All values below are estimates from a machine-learned model of what the named method would give, not calculations or measurements. Some random noise has been added.

[ML-estimated r2SCAN] The relaxed work of adhesion for the Ru(0001)/Zr-ended aluminium diboride-type ZrB2(0001) boundary decorated with a sheet density of 5.1e14 Cr atoms per cm² (remark: not checked against measurements) is about 3.4 J/m2.
Within ML-estimated HSE06, the neutral-pair binding energy for Ba substituting for In as a nearest neighbour of the Na-on-In substitution in In0.5Ga0.5As, with In and Ga in alternate (001) planes (the real alloy is mostly random) comes to 1.0 eV.
The value we adopt for the ML-estimated HSE06 pair binding energy (neutral charge states, negative if unbound) of SiGe (F-43m) containing an extra Pt atom between lattice sites and a single Sb atom replacing Si as nearest neighbours is 0.8 eV.
Modelling a complex of Bi on the Ge sublattice and the C_i defect at nearest-neighbour separation in Ge (Fd-3m) with ML-estimated HSE06, one finds that the neutral binding energy (referenced to the two isolated neutral defects, positive if pairing is favoured) is about 0.5 eV.
At the ML-estimated HSE06 level, the neutral-state binding energy for a defect pair in zinc-blende ZnSe with Cd occupying one Zn site next to a single F atom replacing Se is 0.9 eV.
What does ML-estimated r2SCAN+rVV10 give for the separation energy per unit area (after relaxation, impurity kept on the side that minimizes the energy) of Ni(111)/Hf-ended orthorhombic perovskite-type SrHfO3(101) with an amount of S equivalent to 1/2 ML between film and substrate (remark: this method failed a lab check: a work of adhesion's change between two substrates)? about 0.5 J/m².
The ML-estimated r2SCAN result for the relaxed separation energy per unit area of Al(111)/Zr-ended aluminium diboride-type ZrB2(0001) with an amount of S equivalent to 0.89 ML between film and substrate (remark: not checked against measurements) is 1.7 J/m².
The ML-estimated HSE06 result for the defect binding energy (pair and separate parts all uncharged, positive means bound) of an interstitial Ni atom and the Ti-on-B substitution in adjacent positions in the BAs (F-43m) lattice is 2.3 eV.
The value we adopt for the ML-estimated HSE06 pair binding strength (energy by which the neutral pair lies below its separate neutral constituents) of the O-on-N substitution next to the B interstitial in BN (P63/mmc) is about 2.5 eV.
